Properties predicted by machine learning for materials that may not exist.

We ran ML-r2SCAN with HSE06's shift on amorphous Ge55B7Se38 (remark: a learned potential made the glass; this method failed a lab check) and found that its predicted E_Tauc is 0.68 eV.
We ran ML-r2SCAN with HSE06's shift on Si-Ca-Sr-O-N glass (cation ratio Si:Ca:Sr = 76:14:10, N/(N+O) = 0.9) (remark: a learned potential made the glass; this method failed a lab check) and found that its predicted E_Tauc is 4.36 eV.
We ran ML-r2SCAN with HSE06's shift on AlSiLaOx glass (Al:Si:La = 45:34:21) (remark: a learned potential made the glass; this method failed a lab check) and found that its predicted E_Tauc is 6.47 eV.
We ran ML-r2SCAN with HSE06's shift on zirconium aluminum oxide glass (Al/(Zr+Al) = 0.18) (remark: a learned potential made the glass; this method failed a lab check) and found that its predicted E_Tauc is 5.17 eV.